Predictions of a model fitted to DFT for materials that may not exist (not calculations).

ZnSiO3(110) on an AlTi4N3(0001) substrate by ML-r2SCAN+rVV10 (remark: this method failed a lab check) => W_sep 3.19 J/m2
Sr4P2O(101) on a TiB(210) substrate by ML-r2SCAN+rVV10 (remark: this method failed a lab check) => W_sep 1.60 J/m2
LaRh2(100) on a SrS(100) substrate by ML-r2SCAN+rVV10 (remark: this method failed a lab check) => W_sep 1.24 J/m2
NiSb2(101) on a CuAlTe2(001) substrate by ML-r2SCAN+rVV10 (remark: this method failed a lab check) => W_sep 0.75 J/m2
P-3m1 CaI2(0001) on P63mc ZnS(10-10) [4H polytype] by ML-r2SCAN+rVV10 (remark: this method failed a lab check) => W_sep 0.21 J/m2
CrO2(100) on a SrTe(100) substrate by ML-r2SCAN+rVV10 (remark: this method failed a lab check) => W_sep 0.99 J/m2
MgTi2O5(001) on a ZrSi(001) substrate, lattice match 4 by ML-r2SCAN+rVV10 (remark: this method failed a lab check) => W_sep 1.62 J/m2
Fm-3m Pt(111) on R-3m Ba3P2O8(0001) by ML-r2SCAN+rVV10 (remark: this method failed a lab check) => W_sep 0.59 J/m2
SrSn(010) on a Si(111) substrate by ML-r2SCAN+rVV10 (remark: this method failed a lab check) => W_sep 1.50 J/m2
TaBO4(100) on a CuAlS2(101) substrate, lattice match 2 by ML-r2SCAN+rVV10 (remark: this method failed a lab check) => W_sep 0.92 J/m2
NaCl(100) on a CS2(010) (Ibam) substrate by ML-r2SCAN+rVV10 (remark: this method failed a lab check) => W_sep 0.19 J/m2
F-43m BP(110) on R-3m RbErS2(0001) by ML-r2SCAN+rVV10 (remark: this method failed a lab check) => W_sep 0.34 J/m2